Surrogate-model predictions

Calculations on the tetragonal Zr3Te(110)/tetragonal BaNb4O6(100) interface with surrogate r2SCAN+rVV10 yield a work of separation of 3.4 J/m².

With surrogate r2SCAN+rVV10, we obtain for P4/mmm FeNi(001) on P63/mmc Ti2GaN(0001) a work of separation of 4.8 J/m².

Calculations on the rhombohedral B6P(0001)/rhombohedral B6As(0001) interface with surrogate r2SCAN+rVV10 yield a work of separation of 5.8 J/m².

With surrogate r2SCAN+rVV10, we obtain for the cubic Mo3Si(100)/1T-PtTe2(0001) interface a work of separation of 2.3 J/m².

Calculations on the B2 HoRh(110)/rhombohedral Bi2Te2Se(0001) interface with surrogate r2SCAN+rVV10 (remark: this method failed a lab check: work of separation) yield a work of separation of 1.5 J/m².

With surrogate r2SCAN+rVV10, we obtain for the rhombohedral Bi4Se3(0001)/rhombohedral KErS2(10-11) interface (remark: this method failed a lab check: work of separation) a work of separation of 0.3 J/m².

With surrogate r2SCAN+rVV10, we obtain for Pm-3m HoHg(100) on P-4m2 AlGaAs2(001) [zincblende (100)] (remark: this method failed a lab check: work of separation) a work of separation of 2.7 J/m².

Calculations on the hexagonal TiSe(10-10)/chalcopyrite MgGeAs2(110) interface with surrogate r2SCAN+rVV10 (remark: this method failed a lab check: work of separation) yield a work of separation of 0.9 J/m².

Calculations on Pm-3m LiTl(110) on P6222 NbGe2(10-10) with surrogate r2SCAN+rVV10 yield a work of separation of 1.7 J/m².

Calculations on the cementite-type Cr3C(010)/tetragonal Sn(100) interface with surrogate r2SCAN+rVV10 yield a work of separation of 3.6 J/m².

Calculations on the orthorhombic Cr3C2(001)/ilmenite-type CaSnO3(10-14) interface with surrogate r2SCAN+rVV10 (remark: this method failed a lab check: work of separation) yield a work of separation of 2.9 J/m².

With surrogate r2SCAN+rVV10, we obtain for the ZrSi2-type HfGe2(001)/cubic TiC(100) interface a work of separation of 2.3 J/m².